Machine-learning estimates, not calculations

Formula & Symmetry & Case & Theory & Migration barrier [eV] \\
\hline
La2O3 & P-3m1 & 0 state of Ag on interstitial sites, hexagonal & ML-estimated HSE06 & 0.61 \\